Values estimated by a neural network for possibly hypothetical materials (not simulated directly)

When GaZnBaCl₇ (space group R3m) is calculated with ML-HSE, the electronic permittivity is 2.9. When Rb₂SnBr₆O₁₈ (space group R3̄) is calculated with ML-HSE, the electronic permittivity is 2.9. We ran ML-r²SCAN on CsDyP2Se6 (space group P312) and found that its electronic permittivity by r2SCAN is 4.8. We ran ML-HSE on VSb4O12 (space group P1) and found that its electronic permittivity is 4.3.